Neural-network predictions:

When Ca3Ga2O12Si3 garnet is calculated with ML-DFT-r2SCAN, the ZPE is 83 meV per atom.

When the Zn-Ru-Rh compound Zn16Ru3Rh9 (P-3m1) is calculated with ML-DFT-r2SCAN, the ZPE is 29.7 meV per atom.

When yttrium scandium nitride (YScN2) (R-3m) is calculated with ML-DFT-r2SCAN, the ZPE is 61.7 meV per atom.

When tin copper oxide (SnCu2O2) (I4/mmm) is calculated with ML-DFT-r2SCAN, the ZPE is 45.9 meV per atom.